These calculated values have been blurred a little, so none is exact.

Result for N on Si's site next to N on Si's site in diamond cubic Si (Fd-3m), approximate r2SCAN level, binding energy (positive if they attract) (N_Si(0) + N_Si(0) → N_Si–N_Si(0)): 2.83 eV.
Next is a vacancy of O next to a vacancy of O in HfO2 (Pca21), where approximate HSE06 puts the metastable transition level below conduction band (0/-1) at 0.6 eV.
What does approximate r2SCAN give for the top of the highest hop in which the guest moves of vacancy-mediated P diffusion on the N sublattice in AlN (P6_3mc, wurtzite, charge state +1)? 3.7 eV.
For a Σ13(320) CSL boundary in W whose spacious atomic site and crowded atomic site are both vacant, approximate r²SCAN (Ansatz, on a learned potential's structure, mesh ang: 32) gives the segregation energy per defect as about -1.79 eV.
Turning to Cr migration by the interstitial mechanism in GeO2 (P42/mnm, rutile, charge +3, unpaired electrons: 3), the approximate r2SCAN upper bound on the migration barrier (in all three dimensions) amounts to 1.53 eV.
